ML-HSE06 predicts that the (110) surface of Li3VSe2Te2 (space group Cmm2) (from the bulk band edges) has an IP of 5.37 eV.
ML-r2SCAN predicts that Cr2Ce9La22N38(112) surface (space group No. 12) (from the bulk band edges) has an IP of 3.27 eV.
ML-r2SCAN predicts that Y3LiTe5(010) surface (space group No. 12) (from the bulk band edges) has an IP of 5.07 eV.
ML-r2SCAN predicts that AgSbF6(100) surface (space group No. 225) (from the bulk band edges) has an IP of 7.79 eV.
ML-r2SCAN gives Zn2Na3F7(101) surface (space group No. 139) (from the bulk band edges) an IP of 6.57 eV.
ML-r²SCAN+rVV10 predicts that Na2SbSe4(001) surface (space group No. 12) (from the bulk band edges) has an IP of 4.80 eV.
ML-HSE06 predicts that the (331) surface of Cs2O (space group Fm-3m) (from the bulk band edges) has an IP of 2.34 eV.
ML-r2SCAN gives Sr9Ba3B8O24(100) surface (space group No. 227) (from the bulk band edges) an IP of 4.31 eV.
ML-r2SCAN gives the (041) surface of Mg14Sc10Al7CuO41 (space group Cmcm) (from the bulk band edges) an IP of 6.06 eV.
ML-r²SCAN+rVV10 gives AsOF3(001) surface (space group No. 2) (from the bulk band edges) an IP of 9.93 eV.
ML-HSE06 gives Hf3P4Se12S2Cl6(211) surface (space group No. 74) (from the bulk band edges) an IP of 6.48 eV.
ML-HSE06 gives C3H6N7NaO2(10-1) surface (space group No. 15) (from the bulk band edges) an IP of 7.23 eV.
ML-HSE06 gives triclinic CaGe2O5(100) surface (from the bulk band edges) an IP of 8.39 eV.
ML-HSE06 gives Al2K2Te5(11-23) surface (space group No. 155) (from the bulk band edges) an IP of 5.18 eV.
ML-HSE06 gives the (010) surface of KNaEr2Se4 (space group Pmn21) (from the bulk band edges) (remark: 4f levels left out) an IP of 4.10 eV.
ML-HSE06 predicts that the (001) surface of Mg3Nb2O8 (space group P-1) (from the bulk band edges) has an IP of 8.47 eV.
ML-HSE06 predicts that PtPdAg2S4(111) surface (space group No. 55) (from the bulk band edges) has an IP of 5.88 eV.
ML-HSE06 predicts that Sn2GeS4(100) surface (space group No. 12) (from the bulk band edges) has an IP of 5.06 eV.
ML-HSE06 predicts that GdSeO4Cl(302) surface (space group No. 14) (from the bulk band edges) has an IP of 9.12 eV.
ML-r²SCAN+U gives TiYO3(100) surface (space group No. 62) (from the bulk band edges) an IP of 3.38 eV.
ML-HSE06 predicts that the (001) surface of NaHF2 (space group Pnnm) (from the bulk band edges) has an IP of 9.93 eV.
ML-HSE06 predicts that Al3LaBaO7(10-1) surface (space group No. 4) (from the bulk band edges) has an IP of 7.32 eV.
ML-r²SCAN+rVV10 predicts that the (101) surface of SnF2 (space group P212121) (from the bulk band edges) has an IP of 5.96 eV.
ML-HSE06 gives ZnCaP2O7(001) surface (space group No. 2) (from the bulk band edges) an IP of 8.97 eV.